Estimates, from a fitted model

Columns: ML-estimated band gap [electron volts]; ML-estimated mean atomic volume [Å³]; ML-estimated electronic permittivity; ML-estimated linear thermal expansion coefficient [10⁻⁶/K]; ML-estimated melting point [K]
TaN2O | 1.85, 11.50, 8.0, 4.5, 1800
Na2CdGeS4 | 2.93, 23.9, 4.28, 16, 1100
K0.2Rb0.8Zn2BBr2O3 | 5.90, 22.9, 2.52, 19, 1000
CaBr1.7I0.3 | 6.24, 34.2, 3.11, 26, 1000
BaCu2SiS4 | 3.16, 20.9, 5.6, 12, 1300
BaCdSiTe4 | 1.85, 34.8, 7.0, 16, 1200
BaTaCuSe3 | 0.70, 23.8, 9.1, 14, 1400
BiBr0.42I0.58O | 1.83, 22.9, 7.1, 21, 920
HfZnN2 | 2.69, 12.16, 7.0, 7.3, 2100
BaLi4(BO3)2 | 6.37, 10.71, 2.72, 19, 1300
AsTe0.02S0.98Br | 2.25, 26.3, 6.7, 29, 490
Mg0.42Ni0.58O | 4.15, 9.22, 4.03, 11, 2400
Eu0.1Ca0.9Ba2P2 (P-3m1) | 1.34, 32.6, 7.5, 15, 1600
BiOBr0.86I0.14 | 2.19, 21.5, 6.6, 22, 890
HgCr1.9Al0.1S4 | 1.38, 19.11, 8.2, 7.7, 1500
Tb(PO3)3 | 7.64, 13.64, 2.58, 11, 1300
Eu2Fe1.4Co0.6S5 | 0.93, 20.5, 10.1, 13, 1400
CuB0.2In0.8S2 | 1.78, 19.73, 6.8, 9, 1300
AlAs0.99N0.01 | 2.12, 22.5, 8.2, 4.3, 1900
Ge0.97Cr0.03O | 1.94, 15.93, 5.7, 13, 1000
Eu0.01Pb0.99Te0.6Se0.35S0.05 | 0.32, 31.3, 26.0, 20, 1200
Zn0.9Ni0.1WO4 | 3.56, 11.10, 4.56, 9, 1500
CeTl2As2S7 | 1.85, 25.8, 6.3, 16, 870
BaMg2AlSb3 | 0.76, 30.4, 10.7, 13, 1200
H2PtO3 (C2/m) | 2.41, 8.72, 5.3, 13, 830
LiLa2I7 | 3.57, 37.9, 4.65, 32, 900
W0.4Se2Mo0.6 | 1.56, 20.2, 13.0, 8, 1500
InSnI3Cl4 | 2.25, 34.4, 4.16, 28, 500
Ca2TeMoO7 | 3.94, 14.79, 3.55, 13, 1400
BaAg2Ge0.99Si0.01Se4 | 1.53, 26.5, 6.9, 15, 1100
CaLu2Se4 | 2.38, 26.2, 6.2, 11, 1800
Rb3Nb2AsS11 | 2.04, 26.1, 4.88, 28, 930